Surrogate-model predictions

crystal	symmetry	case	theory	remark	result
sapphire (Al2O3)	-	O vacancy adjacent to an Ag-for-Al substitution	ML-hybrid DFT (HSE06)	-	pairing energy (positive means attraction) for Fermi energy at the conduction band edge 1.16 eV
c-In2O3	-	Be interstitial adjacent to a C-for-O substitution	ML-estimated hybrid DFT (HSE06)	shallow levels aren't counted	trap level E_t − E_v (2+/0) 2.26 eV
hexagonal GaN	-	Hf-for-Ga substitution adjacent to a C-for-Ga substitution	ML-predicted hybrid DFT (HSE06)	-	pairing energy (positive means attraction) for C_Ga• + Hf_Ga• + 2 e⁻ ⇌ (C_Ga–Hf_Ga)× 0.73 eV
zincblende ZnS	-	Hf_i diffusion, 2+ charge state	surrogate hybrid DFT (HSE06)	-	migration barrier 1.48 eV
3C-SiC	F-43m, no. 216	vanadium interstitial adjacent to the Fe interstitial	surrogate hybrid DFT (HSE06)	-	pairing energy (positive means attraction) for Fe_i• + vanadium_i• ⇌ (Fe_i–vanadium_i)•• 0.45 eV
CdTe	F-43m	Pt migration by the interstitial mechanism, zinc-blende, charge 0	estimated DFT (r2SCAN)	-	migration barrier 0.65 eV
beta-Si3N4	-	Be interstitial adjacent to a Si vacancy	ML-estimated hybrid DFT (HSE06)	-	pairing energy (positive means attraction) for neutral defects 8.82 eV
monoclinic HfO2	P21/c	B on Hf's site next to Cu on Hf's site	estimated hybrid DFT (HSE06)	-	pairing energy (positive means attraction) for B_Hf′ + Cu_Hf′′ ⇌ (B_Hf–Cu_Hf)′′′ 0.44 eV
w-AlN	-	Ge-for-Al substitution adjacent to a Fe-for-Al substitution	ML-hybrid DFT (HSE06)	shallow levels aren't counted	trap level E_t − E_v (0/2-) 5.11 eV
alpha-quartz GeO2	P3121	interstitial Cl next to interstitial F	surrogate hybrid DFT (HSE06)	shallow levels aren't counted	trap depth E_c − E_t (0/2-) 1.05 eV
zincblende GaP	-	N–vacancy pair moving on the P sublattice, 1- charge state	ML-DFT (r2SCAN)	-	migration barrier 2.67 eV
C	Fd-3m	P on C's site next to Se on C's site	ML-hybrid DFT (HSE06)	-	pairing energy (positive means attraction) for P_C× + Se_C× + 2 e⁻ ⇌ (P_C–Se_C)′′ 1.8 eV
rutile SnO2	P42/mnm	Ca on Sn's site next to Sr on Sn's site	ML-predicted hybrid DFT (HSE06)	-	pairing energy (positive means attraction) for Ca_Sn× + Sr_Sn• ⇌ (Ca_Sn–Sr_Sn)• 1.82 eV
wurtzite ZnO	-	N_i diffusion, 1- charge state	ML-predicted DFT (r2SCAN)	-	migration barrier 1.57 eV
monoclinic Ga2O3	-	vanadium interstitial adjacent to a Sn-for-Ga substitution	surrogate hybrid DFT (HSE06)	-	pairing energy (positive means attraction) for Fermi energy at the conduction band edge 0.07 eV
monoclinic ZrO2	P2_1/c, no. 14	Cd-for-Zr substitution adjacent to an Ag-for-Zr substitution	estimated hybrid DFT (HSE06)	shallow levels aren't counted	trap level E_t − E_v (-/2-) 1.36 eV